Neither calculated nor measured, every value below is a machine-learned model's estimate of what the named method would find. Some random noise has been added.

ML-predicted DFT-r2SCAN predicts the relaxed work of separation (cost per unit area of detaching the film, with the impurity on the more favourable face) for Pt(111) on ZrO2(001) (tetragonal zirconia type) with N at a dose of 9.0e14 cm^-2 between them (remark: not checked against measurements) to be 0.2 J/m^2.
Going by ML-predicted DFT-HSE06, the sequential binding energy (energy with which the preformed neutral cluster holds one further neutral interstitial) for a single Cl interstitial attached to a vacant site bordered by two S in substitutional positions in Si-I should be 3.8 eV.
Result for an interface holding 1/3 ML of Cl between Rh(111) and In2O3(0001) (corundum type) (remark: not checked against measurements), ML-predicted DFT-r2SCAN level, relaxed work of separation: 0.3 J/m^2.
Within ML-predicted DFT-HSE06, the binding energy (positive if they attract) (between neutral defects) for Ta_Ga-Zn_Ga in cubic AsGa comes to 1.3 eV.
What does ML-predicted DFT-r2SCAN give for the segregation energy (negative when the best interface site is more stable than a site inside the semiconductor) of the MoAl5/Ge(111) heterointerface hosting the Zn interstitial (remark: an idealized interface)? -2.21 eV.
The binding energy (separated minus paired, all defects neutral) for an extra O atom on the monolayer as a nearest neighbour of the Ag adatom in 1L MoTe2, according to ML-predicted DFT-HSE06, is 0.57 eV.
Going by ML-predicted DFT-r2SCAN, the interfacial work of separation (both surfaces relaxed, impurity retained by the one that binds it more strongly) for Bi(0001)/ruthenium diboride-structured OsB2(110) with 9.0 atoms of H per square nanometre between film and substrate (remark: not checked against measurements) should be about 0.13 J/m^2.
For Cu(111) on rutile-structured RuO2(100) with Cl at a coverage of 0.15 ML between them (remark: this method has passed no lab check, and failed one on pairs that react), the work of separation after relaxation at the ML-predicted r²SCAN+rVV10 level of theory is about 1.2 J/m^2.
The ML-predicted DFT-HSE06 number for the binding energy of the complex (neutral defects, energy released on pairing) of Ba on Al's site next to interstitial Li in α-Al2O3 (R-3c) is about 6.5 eV.
For the interfacial segregation energy for Sn substituting for Si located at the SiGe(001)/HfO1.22N0.52 boundary (remark: an idealized interface; a learned potential made the glass), the ML-predicted DFT-r2SCAN value is -0.1 eV.
Turning to the Sn(100)-on-lithiophosphate-structured Li3PO4(110) interface carrying Cl at 12.2 atoms per nm² (remark: this method failed a lab check: a work of adhesion's change between two substrates), the ML-predicted r²SCAN+rVV10 relaxed work of separation (impurity left on the energetically preferred surface) amounts to 0.5 J/m^2.
This section concerns the complex formed by a substitutional vanadium atom and a substitutional ruthenium atom in diamond cubic elemental silicon (Fd-3m, cubic), whose binding energy of the complex (neutral defects, positive means attraction) in ML-predicted DFT-HSE06 is 2.7 eV.
Question: For a substitutional Be atom at the interface of Ag (fcc) on Ge(001) (remark: an idealized interface), what is the best-site segregation energy in ML-predicted DFT-r2SCAN? Answer: -0.76 eV.
If ML-predicted r²SCAN+rVV10 is used for the CuAu(101)/cuprite-structured Cu2O(111) junction incorporating 0.44 ML of P (remark: this method failed a lab check: a work of adhesion's change between two substrates), the resulting relaxed separation work (lower of the values for leaving the impurity on the film or on the substrate) is about 1.5 J/m^2.
